# Estimates from a network trained on simulations

Calculations on Li2CaB4C4H20 (space group I41/a) with ML-HSE06 hybrid DFT yield a normal-incidence reflectance below the band gap of 0.051. With ML-r2SCAN and r2SCAN+rVV10, we obtain for BiSnBSe4 (space group P2_1, no. 4) a normal-incidence reflectance below the band gap of 0.26. Calculations on lithium palladium oxide (Li2PdO2) (space group Immm, no. 71) with ML-r2SCAN meta-GGA yield a normal-incidence reflectance below the band gap of 0.14. Calculations on barium gadolinium silver sulfide (BaGdAgS3) (space group C2/m, no. 12) with ML-HSE06 hybrid DFT yield a normal-incidence reflectance below the band gap of 0.17.